monolayer GeSe on Ni(111) by ML-r2SCAN+rVV10 with HSE06 band edges (remark: this method failed a lab check) -> electron barrier 0.88 eV
Ta0.54N0.46 glass (2.867 g/cc) by ML-r2SCAN+rVV10 (remark: a learned potential made the glass) -> formation energy -0.71 eV/atom
Ti8CoCu3 (P4/mmm) by ML-DFT-r2SCAN -> bulk modulus 137 GPa
Hf3IrGa5 (P-62m) by ML-DFT-r2SCAN -> estimated band gap 0.00 eV